Surrogate-model predictions

1. rutile GeO2, C substituting for O in the first coordination shell of the Nb-on-Ge substitution: surrogate HSE06 complex binding energy with E_F at mid-gap 0.17 eV
2. zinc-blende GaAs, In on the Ga site beside Hf substituting for Ga: ML-predicted HSE06 neutral-state association energy 0.01 eV
3. bixbyite Sc2O3, Y occupying one Sc site and a single As atom replacing Sc side by side: estimated HSE06 complex binding energy with E_F at mid-gap 0.28 eV
4. silicon, nearest-neighbour configuration of As on the Si sublattice and interstitial Co: estimated HSE06 binding energy (positive if they attract) (between neutral defects) 0.22 eV
5. bulk 2H-MoS2, substitutional O on the S sublattice beside substitutional Ca on the Mo sublattice: surrogate HSE06 fixed-charge binding energy for Ca_Mo(-1) + O_S(0) → Ca_Mo–O_S(-1) 0.93 eV
6. zinc-blende GaP, complex of As on the P sublattice and N at an interstitial site at nearest-neighbour separation: estimated HSE06 energy gain upon As_P(0) + N_i(+1) → As_P–N_i(+1) 0.21 eV
7. C (Fd-3m), As on C's site next to interstitial Li: surrogate HSE06 complex binding energy with E_F at mid-gap -0.92 eV
8. zinc-blende CdTe (F-43m), C on Te's site next to interstitial Li: surrogate HSE06 binding energy (attraction positive) for C_Te(-2) + Li_i(+1) → C_Te–Li_i(-1) 0.84 eV
9. rutile SnO2, C-on-O substitution as a nearest neighbour of Cl at an interstitial site: ML-HSE06 binding energy for C_O(+5) + Cl_i(+1) → C_O–Cl_i(+6) -0.99 eV
10. zircon (ZrSiO4), complex of B replacing a Zr atom and a W atom occupying a Zr site: ML-estimated HSE06 binding energy with the Fermi level at the valence band's top -0.36 eV
11. zinc-blende ZnS, one Si atom in place of a host Zn atom in the first coordination shell of one F atom in place of a host S atom: ML-estimated HSE06 reaction energy gain for F_S(-1) + Si_Zn(0) → F_S–Si_Zn(-1) 1.3 eV
12. β-Ga2O3, one Li atom in an interstitial position as a nearest neighbour of the Nb-on-Ga substitution: ML-estimated HSE06 binding energy (positive if they attract) (Nb_Ga(+2) + Li_i(+1) → Nb_Ga–Li_i(+3)) -0.66 eV
13. monoclinic ZrO2 (P21/c), In_Zr-Nb_Zr pair: ML-predicted HSE06 pair binding energy for a Fermi level at the host's own trapped hole's level -0.11 eV
14. HfO2 (Pca21), complex of Ag on the Hf site and F replacing an O atom: estimated HSE06 association energy for Ag_Hf(0) + F_O(+1) → Ag_Hf–F_O(+1) 0.6 eV
15. zinc-blende InP, Si on In's site next to interstitial Li: surrogate HSE06 binding energy with the Fermi level at the valence band's top -0.4 eV
16. crystalline InGaZnO4, with Ga and Zn ordered in rows, complex of B in place of one In atom and an In_Zn substitution: ML-estimated HSE06 energy gain upon B_In(+1) + In_Zn(+1) → B_In–In_Zn(+2) -0.04 eV